Surrogate-model predictions

P63/mmc Lu(0001) on Imm2 Cu2GeTe3(101) was studied in estimated r²SCAN+rVV10, where its work of separation (WoS) equals 2.4 J/m^2.
the Zr5Te6(10-10)/Cu2ZnSiS4(010) interface was studied in estimated r²SCAN+rVV10 (remark: this method failed a lab check: work of separation), where its work of separation (WoS) equals 0.4 J/m^2.
the TaN-terminated TaN(10−11) (tungsten carbide type)–Sb(0001) interface was studied in estimated r²SCAN+rVV10 (remark: this method has passed no lab check, and failed one on pairs that react), where its interfacial cleavage energy equals 1.5 J/m^2.
Within estimated r²SCAN+rVV10, Pm-3m NiAl(110) on Fd-3m MgAl2O4(110) (remark: this method failed a lab check: work of separation) is found to have a work of separation (WoS) of 1.4 J/m^2.
the SrSnO3(010)/Ba2CaWO6(001) interface was studied in estimated r²SCAN+rVV10, where its work of separation (WoS) equals 3.1 J/m^2.
the TiSi2(001) (Fddd)/ZrRh3(111) interface was studied in estimated r²SCAN+rVV10, where its work of separation (WoS) equals 5 J/m^2.
Pnma PtSi(101) on P63/mcm Zr5Si3(0001) was studied in estimated r²SCAN+rVV10, where its work of separation (WoS) equals 3.6 J/m^2.
Within estimated r²SCAN+rVV10, the LaNi2(111)/YGe(001) interface is found to have a work of separation (WoS) of 1.9 J/m^2.
Within estimated r²SCAN+rVV10, the Ni3C(10-14)/Mn2Au(103) interface is found to have a work of separation (WoS) of 3.4 J/m^2.
Within estimated r²SCAN+rVV10, the NdTe(100)/NdOCl(001) interface (remark: this method failed a lab check: work of separation) is found to have a work of separation (WoS) of 0.4 J/m^2.
the Na(110)/Ir3Si(101) interface was studied in estimated r²SCAN+rVV10, where its work of separation (WoS) equals 1.8 J/m^2.
Within estimated r²SCAN+rVV10, I4/mmm NbPd3(001) on P42/mnm MoO2(100) is found to have a work of separation (WoS) of 3 J/m^2.
P63/mmc Ti2AlC(0001) on F-43m NdPdBi(110) was studied in estimated r²SCAN+rVV10 (remark: this method failed a lab check: work of separation), where its work of separation (WoS) equals 2.8 J/m^2.
Within estimated r²SCAN+rVV10, the LaCrO3(100)/tetragonal BaTiO3(110) interface is found to have a work of separation (WoS) of 3.1 J/m^2.
the fcc Co(100)/Mo2C(111) interface was studied in estimated r²SCAN+rVV10, where its work of separation (WoS) equals 4.2 J/m^2.
Within estimated r²SCAN+rVV10, the CoPt(100)/Sc2S3(001) interface (remark: this method failed a lab check: work of separation) is found to have a work of separation (WoS) of 1.9 J/m^2.